Machine-learning estimates, not calculations

Q: What does estimated HSE give for F on a lattice site next to an interstitial H atom in Si-I?
A: The association energy (F$_\text{Si}$[0] + H$_\text{i}$[1+] -> (F$_\text{Si}$–H$_\text{i}$)[1+], isolated defects minus complex) is 2.43 eV.

Q: What does estimated HSE give for Te-site Se next to a Cd vacancy in sphalerite-type CdTe?
A: The association energy (Se$_\text{Te}$[0] + V$_\text{Cd}$[2−] -> (Se$_\text{Te}$–V$_\text{Cd}$)[2−], isolated defects minus complex) is 0.12 eV.

Task: estimate the estimated HSE result for Al-site Cd next to Al-site Li in alpha-Al$_2$O$_3$ (R-3c).
Answer: association energy (Cd$_\text{Al}$[0] + Li$_\text{Al}$[0] -> (Cd$_\text{Al}$–Li$_\text{Al}$)[0], isolated defects minus complex) 0.78 eV

Q: What does ML-predicted HSE give for La on Si's site next to W on Hf's site in HfSiO4 (I41/amd)?
A: The association energy (La$_\text{Si}$[1−] + W$_\text{Hf}$[2−] -> (La$_\text{Si}$–W$_\text{Hf}$)[3−], isolated defects minus complex) is 0.05 eV.